1. YMgCuN₂ (P3m1, No. 156), at 300 K: ML-r2SCAN frequency below which phonons contribute 50% of κL 85.3 1/cm
2. bismuth triiodide (BiI₃) (P-31m, No. 162), at 300 K: ML-r²SCAN+rVV10 frequency below which phonons contribute 50% of κL 19.9 1/cm
3. Ca₂₈Sb₂₃RhAu₇ (P-1, No. 2), at 300 K: ML-r2SCAN frequency below which phonons contribute 50% of κL 27.1 1/cm
4. BiAl₃O₆ (Cmmm, No. 65), at 300 K: ML-r2SCAN frequency below which phonons contribute 50% of κL 77.1 1/cm
5. MnF4 (C2/c), at 300 K: ML-r²SCAN+U+rVV10 frequency below which phonons contribute 50% of κL 50.2 1/cm
6. calcium selenate (CaSeO₄) (I4₁/amd, No. 141), at 300 K: ML-r2SCAN frequency below which phonons contribute 50% of κL 71.3 1/cm
7. BaSrMn₂F₅ (P4/mmm, No. 123), at 300 K: ML-r²SCAN+U frequency below which phonons contribute 50% of κL 58.7 1/cm
8. BiCaVO₅ (P2₁/c, No. 14), at 300 K: ML-r2SCAN frequency below which phonons contribute 50% of κL 39.4 1/cm
9. RbMnSb (P4/nmm, No. 129), at 300 K: ML-r²SCAN+rVV10 frequency below which phonons contribute 50% of κL 41.5 1/cm
10. Lu₂HfGeO₇ (I-4, No. 82), at 300 K: ML-r2SCAN frequency below which phonons contribute 50% of κL 53.7 1/cm
11. CaSr₆VO₈ (P4/mmm, No. 123), at 300 K: ML-r²SCAN+U frequency below which phonons contribute 50% of κL 55.9 1/cm
12. As₂Hf₃O₉ (P6₃/m, No. 176), at 300 K: ML-r2SCAN frequency below which phonons contribute 50% of κL 39.0 1/cm
13. MgSN₂ (P6₃/mmc, No. 194), at 300 K: ML-r2SCAN frequency below which phonons contribute 50% of κL 131 1/cm
14. RbNd₂CuSe₄ (Cmcm, No. 63), at 300 K: ML-r2SCAN frequency below which phonons contribute 50% of κL 35.9 1/cm
15. C₈H₆N₂O₅W (P-1, No. 2), at 300 K: ML-r2SCAN frequency below which phonons contribute 50% of κL 40.2 1/cm
16. HfZr₂SiSn₂Se₁₂ (P2₁, No. 4), at 300 K: ML-r²SCAN+rVV10 frequency below which phonons contribute 50% of κL 26.0 1/cm